Machine-learning estimates for materials that may not exist (not first-principles results)

Calculations on W5Si3 on GaN(0001) with ML-r2SCAN with HSE06 band edges (remark: this method failed a lab check) yield a Schottky barrier Φ_n of 0.92 eV.
With ML-r2SCAN with HSE06 band edges, we obtain for RhSn2 on Ge(111) (remark: this method failed a lab check) a Schottky barrier Φ_n of 0.67 eV.
With ML-r2SCAN with HSE06 band edges, we obtain for a dicobalt silicide/zinc oxide (0001) Schottky junction (remark: this method failed a lab check) a Schottky barrier Φ_n of -0.58 eV.
Calculations on an iron monostannide/4H-SiC(000-1) Schottky junction with ML-r2SCAN with HSE06 band edges (remark: this method failed a lab check) yield a Schottky barrier Φ_n of 1.65 eV.